Neural-network predictions

According to ML-r2SCAN+rVV10, Fm-3m BaSe(100) on Pn-3m Cu2O(110) (remark: this method failed a lab check) has a separation work of 1.25 J/m2.
According to ML-r2SCAN+rVV10, an InSb(110) (F$\bar{4}$3m)/W$_2$B(001) (I4/mcm) stack (remark: this method failed a lab check) has a separation work of 2.59 J/m2.
At the ML-r2SCAN+rVV10 level, a Co(111) (Fm$\bar{3}$m)/ZnSe(100) (F$\bar{4}$3m) stack (remark: this method failed a lab check) shows a separation work of 1.83 J/m2.
At the ML-r2SCAN+rVV10 level, a RuO$_2$(101) (P4$_2$/mnm)/MgAl$_2$O$_4$(110) (Fd$\bar{3}$m) stack (remark: this method failed a lab check) shows a separation work of 1.80 J/m2.
According to ML-r2SCAN+rVV10, a MoTe$_2$(001) (P2$_1$/m)/YPt$_3$(111) (Pm$\bar{3}$m) stack (remark: this method failed a lab check) has a separation work of 1.49 J/m2.
At the ML-r2SCAN+rVV10 level, a LaPd$_3$(110) (Pm$\bar{3}$m)/NbN(10$\bar{1}$0) (P$\bar{6}$m2) stack (remark: this method failed a lab check) shows a separation work of 2.31 J/m2.
At the ML-r2SCAN+rVV10 level, a Co$_2$MnSi(111) (Fm$\bar{3}$m)/SnO$_2$(100) (P4$_2$/mnm) stack, lattice match 2 (remark: this method failed a lab check) shows a separation work of 2.60 J/m2.
At the ML-r2SCAN+rVV10 level, Fm-3m Cu(111) on I4/mcm TlInSe2(110) (remark: this method failed a lab check) shows a separation work of 0.75 J/m2.
According to ML-r2SCAN+rVV10, a TiAl$_3$(001) (I4/mmm)/InTaO$_4$(010) (P2/c) stack (remark: this method failed a lab check) has a separation work of 2.37 J/m2.
According to ML-r2SCAN+rVV10, a Cu$_3$Sn(100) (Pmmn)/Ta$_2$Te$_3$(20$\bar{1}$) (C2/m) stack (remark: this method failed a lab check) has a separation work of 0.55 J/m2.
According to ML-r2SCAN+rVV10, a Hf$_3$AlN(021) (Cmcm)/MgCN$_2$(01$\bar{1}$2) (R$\bar{3}$m) stack (remark: this method failed a lab check) has a separation work of 1.28 J/m2.
At the ML-r2SCAN+rVV10 level, a CaZrO$_3$(100) (Pnma)/BaI$_2$(100) (Pnma) stack (remark: this method failed a lab check) shows a separation work of 0.71 J/m2.
At the ML-r2SCAN+rVV10 level, a Na$_2$PtO$_2$(001) (Immm)/AgAlTe$_2$(101) (I$\bar{4}$2d) stack (remark: this method failed a lab check) shows a separation work of 0.56 J/m2.
According to ML-r2SCAN+rVV10, a CuSe$_2$(101) (Pnnm)/BaHI(001) (P4/nmm) stack (remark: this method failed a lab check) has a separation work of 0.25 J/m2.
According to ML-r2SCAN+rVV10, a C(111) (Fd$\bar{3}$m)/KMgF$_3$(100) (Pm$\bar{3}$m) stack (remark: this method failed a lab check) has a separation work of 0.59 J/m2.
At the ML-r2SCAN+rVV10 level, a HfGeO$_4$(112) (I4$_1$/a)/C(111) (Fd$\bar{3}$m) stack, lattice match 3 (remark: this method failed a lab check) shows a separation work of 3.37 J/m2.